Estimated by a model fitted to DFT

ML-estimated HSE06 run on monoclinic indium gallium zinc oxide (InGaZnO4) in P2/m, Na(In)–Li(Zn) pair, ordered alloy finished: binding energy (positive if they attract) (Li_Zn(-1) + Na_In(-1) → Li_Zn–Na_In(-2)) = -0.04 eV
estimated HSE06 run on wurtzite aluminium nitride in P63mc, Sn(Al)–C(Al) pair finished: binding energy (positive if they attract) (C_Al(-1) + Sn_Al(-1) → C_Al–Sn_Al(-2)) = 1.71 eV
estimated r2SCAN run on zinc-blende ZnSe, migration of the C(Se)–V(Se) pair, doubly positive finished: migration barrier = 1.64 eV
ML-predicted r2SCAN run on tetragonal zirconium oxide, diffusion of interstitial chromium, net charge +4 finished: migration barrier = 2.42 eV
estimated r2SCAN run on W in Im-3m, As migration by the vacancy mechanism, bcc, on W's site, paired with a vacancy of W finished: migration barrier = 2.12 eV
ML-HSE06 run on beta-Ga2O3 in C2/m, Al on Ga's site next to Ta on Ga's site finished: binding energy (positive if they attract) (Al_Ga(0) + Ta_Ga(+1) → Al_Ga–Ta_Ga(+1)) = 0.02 eV
ML-predicted HSE06 run on θ-aluminium oxide in C2/m, Mo(Al)–Cd(Al) pair finished: binding energy (positive if they attract) (Cd_Al(-1) + Mo_Al(+3) → Cd_Al–Mo_Al(+2)) = 1.55 eV
estimated r2SCAN run on ZrSiO4 in I41/amd, Pd migration by the interstitial mechanism, zircon-type, charge +1 finished: migration barrier = 0.39 eV
ML-estimated HSE06 run on wurtzite ZnO in P63mc, Ca on Zn's site next to a vacancy of Zn finished: binding energy (positive if they attract) (Ca_Zn(0) + v_Zn(-2) → Ca_Zn–v_Zn(-2)) = 0.24 eV
ML-predicted HSE06 run on β-trisilicon tetranitride, Hf(Si)–Ga(Si) pair (remark: shallow levels aren't counted) finished: transition level above valence band (0/-1) = 0.64 eV
estimated HSE06 run on 4H-carborundum, H(i)–Sc(Si) pair (remark: shallow levels aren't counted) finished: transition level above valence band (0/-2) = 2.62 eV
ML-predicted HSE06 run on sinoite (disilicon dinitride oxide), Fe(i)–F(i) pair (remark: shallow levels aren't counted) finished: transition level above valence band (0/-1) = 4.12 eV
ML-HSE06 run on rutile titania, F(i)–W(Ti) pair (remark: shallow levels aren't counted) finished: transition level above valence band (+3/+2) = 0.36 eV
ML-predicted HSE06 run on CuAu-type In0.5Ga0.5As, H(i)–Y(In) pair, ordered alloy finished: binding energy (positive if they attract) (between neutral defects) = 0.17 eV
estimated HSE06 run on tetragonal rutile stannic oxide, Si(O)–Na(Sn) pair finished: binding energy (positive if they attract) (Na_Sn(-1) + Si_O(+6) → Na_Sn–Si_O(+5)) = 6.58 eV
ML-HSE06 run on monoclinic ordered Hf0.5Zr0.5O2 in Pc, Sr(Zr)–B(Zr) pair, ordered alloy (remark: shallow levels aren't counted) finished: transition level above valence band (-1/-3) = 1.89 eV
ML-estimated HSE06 run on Y2O3 in Ia-3, Cl migration by the interstitial mechanism, bixbyite, charge +1 finished: migration barrier = 1.66 eV
ML-HSE06 run on zinc-blende GaAs in F-43m, Br on As's site next to Mo on Ga's site (remark: shallow levels aren't counted) finished: transition level above valence band (+3/+2) = 0.08 eV
surrogate HSE06 run on C-type scandium(III) oxide, Mn(i)–Mg(Sc) pair finished: binding energy (positive if they attract) (Fermi level at mid-gap) = 1.03 eV
ML-HSE06 run on CdTe in F-43m, Zr migration by the interstitial mechanism, zinc-blende, charge +1 finished: migration barrier = 1.34 eV
surrogate HSE06 run on wurtzite gallium(III) nitride, Y(Ga)–C(Ga) pair finished: binding energy (positive if they attract) (C_Ga(+1) + Y_Ga(0) → C_Ga–Y_Ga(+1)) = 0.6 eV
estimated HSE06 run on 2H-tungsten(IV) selenide in P63/mmc, Sn(W)–As(W) pair (remark: shallow levels aren't counted) finished: transition level above valence band (-1/-2) = 0.9 eV
estimated HSE06 run on 2H-molybdenum(IV) sulfide, Ti(Mo)–Mg(Mo) pair (remark: shallow levels aren't counted) finished: transition level below conduction band (0/-1) = 1.41 eV
ML-estimated HSE06 run on HfO2 in Pca21, Be on Hf's site next to Sr on Hf's site (remark: shallow levels aren't counted) finished: transition level above valence band (-2/-4) = 2.23 eV